Estimates, from a fitted model

# ML-estimated Debye temperature [K]; ML-estimated shear modulus [GPa]; ML-estimated thermal conductivity [W/(m K)]
Ag5Ge2O6: 212 15.8 1.3
Hf7Fe3B8: 487 148 15
TbCoBC: 476 85 17
C2/m Zn2SbH3O6: 407 36.6 2.5
CaAl13: 430 32.6 59
S2AlC: 412 30.2 7.8
La2.92Sc0.08Ni2B2N2.9: 329 64 15
ScTaTiCo: 281 41.7 16
KBe3F7: 383 18.8 2.7
CuRh2Se3.67Te0.33: 194 24.7 1.7
Ni0.84Ir0.16: 403 93 62
Kr0.95V0.05: 82.1 2.18 2.1
Tb2.3Ca2.7Ge4: 300 43.2 6.1
NaAl0.97Ga0.03Ge: 276 21.4 2.8
In0.82Bi0.18: 111 9.1 23
AgP2Pd2: 241 37.8 24
ferric sulfide (Fe2S3): 376 37.9 5.1
Sn2Ge: 241 27.8 8
B2Ru2O7: 635 101 15
ZrGa6: 319 46.2 24
Fm-3m Cd2Si: 271 32.8 10
P21/c Gd2O3Si4: 410 57 3.1
Cs2NaMnO4: 228 15.3 1.1
Sr0.9Sn0.2Se0.8Te0.1: 232 25.1 1.0